Machine-learning estimates, not calculations

We ran ML-HSE06 on Cl on N's site next to W on Si's site in orthorhombic Si2N2O and found that its binding energy (positive if they attract) (Fermi level at the valence band's top) is -2.05 eV.
We ran ML-estimated HSE06 on Y substituting for B immediately neighbouring the C_N substitutional defect in bulk hexagonal BN and found that its charge-conserving binding energy for C_N(0) + Y_B(0) → C_N–Y_B(0) is 0.74 eV.
We ran ML-HSE06 on Ti occupying one Ga site as a nearest neighbour of one Te atom in place of a host O atom in β-Ga2O3 and found that its Fermi-level-dependent binding energy at the conduction band's bottom is 0.02 eV.
We ran surrogate HSE06 on the Al_Zn-O_i pair in zinc-blende ZnS (space group F-43m) and found that its binding energy (positive if they attract) (Al_Zn(+1) + O_i(0) → Al_Zn–O_i(+1)) is 0.35 eV.